These calculated values have been blurred a little, so none is exact

With approximate HSE06, we obtain for the O_i defect next to one Si atom in place of a host Hf atom in polar orthorhombic HfO2 a pair binding energy for a Fermi level at mid-gap of 1.09 eV.
With approximate HSE06, we obtain for a complex of F on the C site and a Ti_Si substitution in 4H-SiC a neutral binding energy of 2.09 eV.